These calculated values have been blurred a little, so none is exact.

Estimated (0/-1) charge transition level above the VBM for the (V$_{\mathrm{O}}$ + Li$_{\mathrm{Be}}$) complex in bromellite (BeO) (approximate HSE06): about 4.58 eV.
The predicted (-2/-4) charge transition level above the VBM for the (Mg$_{\mathrm{Hf}}$ + C$_{\mathrm{O}}$) complex in m-HfO$_2$, using approximate PBE0, is 4.2 eV.
We consider the (N$_{\mathrm{O}}$ + N$_{\mathrm{O}}$) complex in monoclinic ZrO$_2$, for which the approximate HSE06 (+1/-2) charge transition level above the VBM is about 2.45 eV.
In the approximate PBE0 description of the (Sr$_{\mathrm{Hf}}$ + N$_{\mathrm{O}}$) complex in ferroelectric orthorhombic HfO$_2$, the (-1/-2) charge transition level above the VBM is 2.7 eV.
Approximate r2SCAN predicts the (-1/-2) charge transition level above the VBM for the (V$_{\mathrm{In}}$ + S$_{\mathrm{As}}$) complex in CuAu-type InGaAs$_2$ (ordered mixed crystal) to be about -0.1 eV.
The approximate PBE0 result for the (0/-2) charge transition level above the VBM of Al on Zr's site next to N on O's site in monoclinic ZrO2 (P21/c) (remark: the host may rearrange around Al_Zr–N_O(0)) is 3.00 eV.
In approximate r2SCAN, the (0/-1) charge transition level above the VBM associated with the (O$_{\mathrm{i}}$ + O$_{\mathrm{i}}$) complex in beta-Si$_3$N$_4$ (remark: O_i–O_i can rearrange into a lower defect) is 1.29 eV.
Applied to F on O's site next to S on O's site in β-Ga2O3 (C2/m) (remark: the host may rearrange around F_O–S_O(+5); F_O–S_O(+5) may not be converged), approximate PBE0 gives the (+5/+3) charge transition level above the VBM as 1.21 eV.
Question: For Ge on Zr's site next to Y on Zr's site in monoclinic ZrO2 (P21/c), what is the (0/-1) charge transition level above the VBM in approximate r2SCAN? Answer: 0.8 eV.
According to approximate r2SCAN, the (0/-1) charge transition level above the VBM for the (Mg$_{\mathrm{Al}}$ + C$_{\mathrm{N}}$) complex in wurtzite AlN equals about 0.2 eV.
For Mg on Hf's site next to Y on Hf's site in HfO2 (Pca21), approximate PBE0 gives the (-1/-3) charge transition level above the VBM as 1.8 eV.
Result for the (V$_{\mathrm{Al}}$ + C$_{\mathrm{N}}$) complex in w-AlN (remark: C_N–v_Al(+2) can rearrange into a lower defect; C_N–v_Al(+2) may not be converged; C_N–v_Al can rearrange into a lower defect), approximate r2SCAN level, (+2/-2) charge transition level above the VBM: 2.00 eV.
What does approximate HSE06 give for the (-1/-2) charge transition level above the VBM of the V$_{\mathrm{B}}$ defect in cubic BN (No. 216)? about 2.63 eV.
System: Ge on La's site next to Ge on La's site in hexagonal La2O3 (P-3m1) (remark: the host may rearrange around Ge_La–Ge_La(+3)); functional: approximate PBE0; (+3/+2) charge transition level above the VBM: about 1.23 eV.
For a system consisting of the (Si$_{\mathrm{Ga}}$ + N$_{\mathrm{O}}$) complex in monoclinic InGaZnO$_4$ (indium gallium zinc oxide) (No. 10, ordered mixed crystal), the approximate r2SCAN (+3/+2) charge transition level above the VBM is about -0.66 eV.
Question: For the (N$_{\mathrm{O}}$ + N$_{\mathrm{O}}$) complex in anatase TiO$_2$ (remark: a level of N_O–N_O may be missing), what is the (+2/-2) charge transition level above the VBM in approximate HSE06? Answer: about 2.97 eV.
The value we adopt for the approximate PBE0 (+1/0) charge transition level above the VBM of the (Na$_{\mathrm{Ca}}$ + Na$_{\mathrm{Ca}}$) complex in cubic CaF$_2$ (calcium fluoride) (No. 225) is 0.55 eV.
